# Output of a DFT surrogate for possibly hypothetical materials

Crystal & Space group & Case & Method & Remark & (-/0) defect level above the top of the valence band [eV] \\
\hline
AgInGeTe4 & I-4, #82 & Fe at the In position & ML-DD-RSH-CAM & further charges may be stable & 0.36 \\
CuNaIn2S4 & Fmm2, #42 & vacancy on the S sublattice & ML-DD-RSH-CAM & further charges may be stable & 2.62 \\